# Neural-network predictions for known or invented materials

When Mg5PoS4 in I4/mmm is calculated with ML-r2SCAN meta-GGA, the modulus of rigidity is 47 GPa.
When InTi4N2S in I4 is calculated with ML-r2SCAN meta-GGA, the estimated VBM–CBM gap is 0.0 eV.
We ran ML-r2SCAN+rVV10 on a fluorite-type PrH2(111)/tetragonal RbN3(100) stack (remark: this method failed a lab check) and found that its work of separation is 0.5 J/m².
We ran ML-r2SCAN+rVV10 on two-layer Pd2TlSe3 (remark: this method failed a lab check) and found that its work of separation is 0.53 J/m².
When amorphous La32Ga31Se37 (at.%) is calculated with ML-r2SCAN meta-GGA (remark: a learned potential made the glass), the zero-frequency dielectric constant is 22.
When the (100) surface of Ca2VO4 in I4/mmm is calculated with ML-r2SCAN meta-GGA, the chlorine adsorption energy calculated with the r²SCAN functional is -1.8 eV.
When Ti6IrPd (110) in I4/mmm is calculated with ML-r2SCAN meta-GGA, the surface energy γ is 2.1 J/m².
We ran ML-r2SCAN+rVV10 on C3Ca8MgN2O6 in P212121 and found that its hole effective mass m_p* is 6 m0.
When two-layer BiSbSe3 is calculated with ML-r2SCAN+rVV10 (remark: this method failed a lab check), the work of separation is 0.29 J/m².
When the point defect F_O in BaLu2O4 in Pnma is calculated with ML-r2SCAN with HSE06 band edges (remark: further charges may be stable), the (+/0) CTL above the VBM is 4.7 eV.
We ran ML-r2SCAN+rVV10 on Ag(111) bonded to Ti-terminated TiB2(0001) (remark: this method failed a lab check) and found that its work of separation is 3.4 J/m².
We ran ML-r2SCAN+rVV10 on amorphous W0.66Ti0.34O0.91N1.16 (remark: a learned potential made the glass) and found that its energy of formation from the elements is -1.6 eV/atom.